Rough figures, taken from calculations and perturbed at random

compound  symmetry  case  functional  remark  result
Ge  -  As atom at an interstitial site in the +1 charge state, diamond-cubic  approximate HSE06  -  long-range migration barrier (in all three dimensions) 0.23 eV
corundum (Al2O3)  -  Hf on Al's site next to a vacancy of Al  approximate HSE06  v_Al can rearrange into a lower defect  stabilization energy of the pair in Hf_Al(+1) + v_Al(-2) → Hf_Al–v_Al(-1) 1.56 eV
Hf0.5Zr0.5O2 in hafnia's polar orthorhombic form, with Hf and Zr in alternate (001) planes  -  nearest-neighbor pair of tungsten on the hafnium site and magnesium replacing a hafnium atom  approximate HSE06  -  association energy for Mg_Hf(-2) + W_Hf(+1) → Mg_Hf–W_Hf(-1) 0.41 eV
monoclinic ZrO2  -  F_O-Nb_Zr complex  approximate HSE06  -  ε(+2/+1) − E_V 3.25 eV
2H-AlN  -  first-neighbour pair formed by Zr occupying one Al site and a single Zr atom replacing Al  approximate HSE06  -  defect-pair binding energy for Zr_Al(0) + Zr_Al(+1) → Zr_Al–Zr_Al(+1) 0.68 eV
TaN  -  Mg on the Ta site paired with a Ta vacancy, WC-type  approximate r2SCAN  -  migration barrier (within the (0 0 1) plane) 3.67 eV
zinc-blende GaAs  F-43m  one H atom in an interstitial position in the first coordination shell of Te on the As sublattice  approximate HSE06  -  binding energy of the complex formed via Te_As(+1) + H_i(-1) → Te_As–H_i(0) 0.84 eV
monoclinic HfO2  -  one O atom in an interstitial position as a nearest neighbour of Si substituting for Hf  approximate HSE06  -  E(0/-2) − E_VBM 2.67 eV
4H-SiC  P63mc  first-neighbour pair formed by the B_Si substitutional defect and one F atom in an interstitial position  approximate HSE06  B_Si–F_i can rearrange into a lower defect  0/-2 level relative to the VBM 2.59 eV
cubic Sc2O3  -  Al-on-Sc substitution in the first coordination shell of substitutional Mg on the Sc site  approximate HSE06  the host may rearrange around Al_Sc–Mg_Sc(+1)  thermodynamic charge transition level (+1/0) from the valence band 0.41 eV
α-quartz SiO2  -  one Ga atom in place of a host Si atom in the first coordination shell of C at a site normally held by Si  approximate HSE06  -  binding energy (positive if they attract) (C_Si(0) + Ga_Si(0) → C_Si–Ga_Si(0)) 1.3 eV
InP  F-43m  +1 state of Li atom at an interstitial site, zinc-blende  approximate HSE06  -  migration barrier (in all three dimensions) 0.64 eV
β-Ga2O3  -  calcium substituting for gallium paired with a nitrogen atom occupying an oxygen site  approximate HSE06  Ca_Ga–N_O(+1) has rearranged away from the named sites; the host may rearrange around Ca_Ga–N_O(+1)  depth of the +3/+1 level below the CBM 2.91 eV
Si2N2O  Cmc21  H atom at an interstitial site beside B substituting for Si  approximate HSE06  -  binding energy with pair and constituents neutral 5.18 eV
wurtzite GaN  -  Sc_Ga-V_N pair  approximate HSE06  -  association energy for Sc_Ga(0) + v_N(+1) → Sc_Ga–v_N(+1) 0.03 eV
Y2O3  -  W interstitial in the +2 charge state, bixbyite, unpaired electrons: 2  approximate r2SCAN  -  migration enthalpy (in all three dimensions) 2.42 eV
hexagonal La2O3  -  Al_La-Sr_La complex  approximate HSE06  the host may rearrange around Al_La–Sr_La(+1)  charge transition level (+1/0) below the conduction band minimum 4.82 eV
zinc-blende CdTe  -  single P atom replacing Te immediately neighbouring As at a site normally held by Te  approximate HSE06  -  binding energy (positive if they attract) (Fermi level at mid-gap) -0.3 eV
zinc-blende GaP  F-43m  complex of Mg at a Ga site and a H interstitial  approximate HSE06  -  defect-pair binding energy for Mg_Ga(-1) + H_i(-1) → Mg_Ga–H_i(-2) 0.25 eV
2H-WSe2  P63/mmc  P replacing a Se atom paired with a V_W vacancy  approximate HSE06  P_Se–v_W(0) can rearrange into a lower defect; P_Se–v_W can rearrange into a lower defect  neutral complex dissociation energy 0.59 eV
NiSi2  Fm-3m  Ni-site Re with an adjacent Ni vacancy, fluorite-type  approximate r2SCAN  The final single points moved r2SCAN's barrier by +0.30 eV, so it depends on the k-points, or on which electronic state a run finds; In r2SCAN the search met a form with two or more host atoms on other elements' sites, 2.6 eV under the path's top; The r2SCAN search in 96 sites also met a path whose top is at only about 2.8 eV  energy barrier for diffusion (excluding formation) (in all three dimensions) 4.58 eV
SiGe, ordered as zinc blende (the real alloy is random)  -  Si monovacancy adjacent to an extra F atom between lattice sites  approximate HSE06  v_Si–F_i(-2) can rearrange into a lower defect; F_i can rearrange into a lower defect  binding energy at E_F = the conduction band's bottom 0.3 eV
rhombohedral YOF  -  diffusing Sb interstitials with charge +5  approximate r2SCAN  r2SCAN's barrier changed by +0.55 eV from the smaller supercell to the larger, so it may not be converged in the cell's size; In r2SCAN a form with the displaced host atom further from the guest, or the host further rearranged, lies up to 0.5 eV below the lowest compact form; In r2SCAN the search met a form with two or more host atoms on other elements' sites, 2.2 eV under the path's top; The r2SCAN search in 96 sites also met a path whose top is at only about 1.3 eV; The lowest form's or the saddle's largest moves, in the smaller cell and then in HSE06, add up to over 0.8 Å, so HSE06's value is less sure  migration barrier (within the (0 0 1) plane) 2.28 eV
rutile TiO2  -  interstitial Mg atom [+2]  approximate HSE06  -  energy barrier for diffusion (excluding formation) (along [0 0 1]) 0.48 eV
α-quartz GeO2  P3121  P_Ge substitution paired with a vacant oxygen site  approximate HSE06  P_Ge–v_O(0) is lower with its parts further apart  transition level above valence band (+1/0) 4.75 eV
bixbyite In2O3  -  Al_In-Al_In complex  approximate HSE06  -  energy lowering upon pairing, Al_In(0) + Al_In(+1) → Al_In–Al_In(+1) -0.09 eV
rhombohedral LaAlO3  -  oxygen vacancy beside substitutional nitrogen on the oxygen sublattice  approximate HSE06  -  +3/+2 thermodynamic level (from VBM) 1.08 eV
tetragonal SrTiO3  I4/mcm  Fe on Ti's site next to a vacancy of O  approximate HSE06  sensitive to the host's soft mode; the perfect host can distort, which the reference lacks  thermodynamic charge transition level (+3/+2) from the valence band 0.56 eV